ML estimates for materials that may not exist:

According to ML-r²SCAN, Ca12Ho2ScAl45 (P42/mmc) has a plasma frequency of 3.4 eV.

According to ML-r2SCAN+rVV10, Sn3SbTe6 (P21/m) has a plasma frequency of 1.7 eV.